Machine-learning estimates, not calculations

ML-estimated HSE06 predicts that a Zn interstitial beside substitutional Hf on the Zn sublattice in B4 ZnO (remark: shallow levels aren't counted) has a +4/+2 level relative to the VBM of 2 eV. surrogate HSE06 predicts that F substituting for O in the first coordination shell of P on the La sublattice in hexagonal La2O3 in P-3m1 (remark: shallow levels aren't counted) has a E(+3/+1) − E_VBM of 3.69 eV.